Estimates from a network trained on simulations for possibly hypothetical materials.

[ML-r²SCAN+rVV10] LiCa2AsSe (P63/mmc), (0001) surface: surface energy per unit area = 0.78 J/m2
[ML-HSE06] MgAl2SiO6 (C2/c): electronic dielectric constant = 2.55
[ML-r²SCAN] MnPd5Ge (P4/mmm), (001) surface: r²SCAN adsorption energy of O = 0.66 eV
[ML-r²SCAN] Fe2Pd (I4/mcm, tetragonal), Pd and Fe on each other's sites, charge: 0: swap energy ΔE_swap for two nearby atoms = 0.24 eV
[an ML model of the study of a defect (r²SCAN, against HSE06's band edges)] AgAuIn2Te4 (P-42m, tetragonal), Ru_Ag defect (remark: further charges may be stable): E_form (mid-gap Fermi level, growth conditions favoring the defect) = 2.02 eV
[ML-r²SCAN] Ca2Pt3Y2 (C2/m): modulus of rigidity = 27.4 GPa
[ML-r²SCAN] YMnAl4Ga4Ge4 (P2), (001) surface: r²SCAN adsorption energy of S = -1.41 eV
[ML-r²SCAN with HSE06's shift] amorphous Ag48Se49S3 (remark: a learned potential made the glass; this method failed a lab check): predicted E_Tauc = 0.89 eV